Surrogate-model predictions

rhombohedral yttrium oxyfluoride, Se_i migration, q=+2 by surrogate DFT-HSE06 => migration barrier 1.62 eV
o-hafnium oxide (Pca21), Mn in an interstitial position paired with a substitutional F impurity at the O site (Mn_i–F_O) by surrogate DFT-HSE06 (remark: shallow levels aren't counted) => transition level ε(+1/0) measured from the VBM 4.27 eV
Ge (germanium), Re at a substitutional site paired with Ga at a substitutional site (Re_Ge–Ga_Ge) by surrogate DFT-HSE06 => pairing energy (> 0 is attractive) for Ga_Ge⁻¹ + Re_Ge⁺² ⇌ (Ga_Ge-Re_Ge)⁺¹ 0.8 eV
zinc-blende GaAs (F-43m), As on Ga's site next to Ta on Ga's site by estimated DFT-HSE06 (remark: shallow levels aren't counted) => transition level ε(+1/0) measured from the VBM 0.92 eV
β-gallium oxide (C2/m), substitutional W impurity at the Ga site paired with a substitutional S impurity at the O site (W_Ga–S_O) by estimated DFT-HSE06 => pairing energy (> 0 is attractive) for S_O⁺² + W_Ga⁺³ ⇌ (S_O-W_Ga)⁺⁵ -1.54 eV
Y2O3 (Ia-3), Ar migration by the interstitial mechanism, bixbyite, charge 0 by ML-estimated DFT-r2SCAN => migration barrier 1.38 eV
Si2N2O (disilicon dinitride oxide) (Cmc21), Si-on-O antisite paired with a N-on-O antisite (Si_O–N_O) by surrogate DFT-HSE06 (remark: shallow levels aren't counted) => transition level ε(0/−1) measured from the VBM 2.72 eV
rutile (titanium(IV) oxide), potassium incorporated on the titanium sublattice neighboring zirconium incorporated on the titanium sublattice by estimated DFT-HSE06 => pairing energy (> 0 is attractive) for Fermi level at the host's own trapped hole's level -0.07 eV
CaF2 (calcium fluoride) (Fm-3m), F self-interstitial paired with a substitutional Li impurity at the Ca site (F_i–Li_Ca) by surrogate DFT-HSE06 => pairing energy (> 0 is attractive) for Li_Ca⁻¹ + F_i⁰ ⇌ (Li_Ca-F_i)⁻¹ 0.55 eV
4H-silicon carbide (P63mc), Li in an interstitial position paired with a substitutional Ge impurity at the Si site (Li_i–Ge_Si) by ML-estimated DFT-HSE06 => pairing energy (> 0 is attractive) for E_F at the CBM 0.07 eV
2H-molybdenum disulfide (P63/mmc), substitutional Y impurity at the Mo site paired with a substitutional Ge impurity at the Mo site (Y_Mo–Ge_Mo) by surrogate DFT-HSE06 (remark: shallow levels aren't counted) => transition level ε(−1/−2) measured from the VBM 0.58 eV
CdTe (cadmium telluride), Cd vacancy paired with a substitutional S impurity at the Te site (V_Cd–S_Te) by ML-estimated DFT-HSE06 => pairing energy (> 0 is attractive) for S_Te⁰ + V_Cd⁰ ⇌ (S_Te-V_Cd)⁰ 0.21 eV
AlN (aluminum nitride), substitutional Ta impurity at the Al site paired with a substitutional Fe impurity at the Al site (Ta_Al–Fe_Al) by ML-DFT-HSE06 (remark: shallow levels aren't counted) => transition level ε(0/−1) measured from the VBM 4.83 eV
GaSb (gallium antimonide), Ga-vacancy-assisted migration of Ga-site Sn, q=-1 by estimated DFT-r2SCAN => migration barrier 1.73 eV
tetragonal SrTiO3 (I4/mcm), In on Sr's site next to P on Ti's site by surrogate DFT-HSE06 (remark: shallow levels aren't counted) => transition level ε(0/−1) measured from the VBM 3.39 eV
monoclinic zirconia (P21/c), substitutional Ga impurity at the O site paired with a substitutional C impurity at the Zr site (Ga_O–C_Zr) by ML-estimated DFT-HSE06 => pairing energy (> 0 is attractive) for Fermi level at the host's own trapped hole's level 1.71 eV
BN (boron nitride) (F-43m), F in an interstitial position paired with Cl in an interstitial position (F_i–Cl_i) by ML-estimated DFT-HSE06 (remark: shallow levels aren't counted) => transition level ε(−1/−2) measured from the VBM 4.97 eV
InGaZnO4 (IGZO) (P2/m), O self-interstitial paired with a substitutional Ge impurity at the Ga site (O_i–Ge_Ga), ordered mixed crystal by ML-predicted DFT-HSE06 (remark: shallow levels aren't counted) => transition level ε(+2/+1) measured from the VBM 0.07 eV
bixbyite indium oxide (Ia-3), O self-interstitial paired with a substitutional P impurity at the O site (O_i–P_O) by ML-estimated DFT-HSE06 => pairing energy (> 0 is attractive) for Fermi level at the host's own trapped hole's level 0.56 eV
InP (indium phosphide), substitutional Mn impurity at the In site paired with a substitutional B impurity at the In site (Mn_In–B_In) by ML-predicted DFT-HSE06 (remark: shallow levels aren't counted) => transition level ε(+1/0) measured from the VBM 0.27 eV
SiO2 (P3221), Pd migration by the interstitial mechanism, α-quartz, charge +2 by ML-estimated DFT-r2SCAN => migration barrier 0.52 eV
tetragonal rutile tin dioxide, Cu in an interstitial position paired with a substitutional Nb impurity at the Sn site (Cu_i–Nb_Sn) by ML-predicted DFT-HSE06 => pairing energy (> 0 is attractive) for Nb_Sn⁺¹ + Cu_i⁺² ⇌ (Nb_Sn-Cu_i)⁺³ -0.57 eV
GaN (gallium nitride), N vacancy paired with a substitutional Nb impurity at the Ga site (V_N–Nb_Ga) by estimated DFT-HSE06 => pairing energy (> 0 is attractive) for Nb_Ga⁰ + V_N⁺¹ ⇌ (Nb_Ga-V_N)⁺¹ 1.1 eV
corundum (alumina), substitutional Ta impurity at the Al site paired with a substitutional Mg impurity at the Al site (Ta_Al–Mg_Al) by surrogate DFT-HSE06 (remark: shallow levels aren't counted) => transition level ε(+1/0) measured from the VBM 5.12 eV
GeO2 (P3121), Cr migration by the interstitial mechanism, α-quartz, charge +1 by surrogate DFT-HSE06 => migration barrier 0.27 eV
cubic zinc sulfide, Cr in an interstitial position paired with a substitutional N impurity at the S site (Cr_i–N_S) by surrogate DFT-HSE06 => pairing energy (> 0 is attractive) for N_S⁻¹ + Cr_i⁺² ⇌ (N_S-Cr_i)⁺¹ 1.76 eV
wurtzite ZnO (P63mc), Li on Zn's site next to Zn on O's site by ML-DFT-HSE06 (remark: shallow levels aren't counted) => transition level ε(+4/+3) measured down from the CBM 2.29 eV
2H-WSe2 (P63/mmc), Cd on W's site next to Sn on W's site by ML-estimated DFT-HSE06 (remark: shallow levels aren't counted) => transition level ε(−1/−2) measured from the VBM 0.72 eV
C54 titanium disilicide, Ti-vacancy-assisted migration of Ti-site Se by ML-DFT-r2SCAN => migration barrier 4.09 eV
ordered zinc blende Si0.5Ge0.5, Re_i migration, q=0 by ML-DFT-r2SCAN => migration barrier 1.25 eV
HfZrO4 (Pc), W on Hf's site next to interstitial Li, an ordered alloy by ML-DFT-HSE06 => pairing energy (> 0 is attractive) for neutral defects 0.96 eV
wurtzite beryllium oxide (P63mc), substitutional W impurity at the Be site paired with a substitutional F impurity at the O site (W_Be–F_O) by ML-estimated DFT-HSE06 (remark: shallow levels aren't counted) => transition level ε(−2/−3) measured from the VBM 8.6 eV